Neural-network predictions for materials that may not exist (not first-principles results)

Ag2MgO2 (P2_1/c, no. 14) by ML-HSE -> predicted bandgap 1.55 eV
Pnma SrGd2O4(100) on P-3m1 Ag2BaS2(0001) by ML-r2SCAN+rVV10 (remark: this method failed a lab check) -> ideal work of separation 0.93 J/m^2
ZnGeO3(11-20) (R3c, no. 161), from the bulk band edges by ML-HSE -> ionization potential (IP) 9.03 eV
K4AgGaBi2 (C2/m, no. 12) by ML-HSE -> predicted bandgap 1.00 eV
K2Sn2O3 (Pnma, no. 62) by ML-r²SCAN -> ε_elec from r2SCAN 3.80
I-4 Zr3Te(110) on P21/c LaTaO4(100) by ML-r2SCAN+rVV10 with HSE06 band edges (remark: this method failed a lab check) -> Schottky barrier Φ_n 0.32 eV
BeNb3Ni3Pt2 (P-1, no. 2) by ML-r²SCAN -> rigidity modulus 79 GPa
film of Cr(110) on SrO-terminated SrTiO3(001) (cubic perovskite type) by ML-r2SCAN+rVV10 (remark: this method failed a lab check) -> ideal work of separation 1.04 J/m^2
Ge(001) with a NbRh overlayer by ML-r2SCAN with HSE06 band edges (remark: this method failed a lab check) -> Schottky barrier Φ_n 0.55 eV
Ba6Hf5S16 (I4/mmm, no. 139) by ML-r2SCAN+rVV10 -> electron effective mass m* 0.29 m_0
interface of LaxY1−xScO3 (x = 0.5) with AgTaSe3 (substrate: K0.5Ag0.5Ta0.5Nb0.5O3(001)) by an ML model of a dielectric-dependent hybrid+SOC (remark: this method failed a lab check) -> valence-band edge of the first layer above that of the second layer -0.48 eV
Zr5CCo4(10-11) (R-3m, no. 166) by ML-r²SCAN -> work function 3.38 eV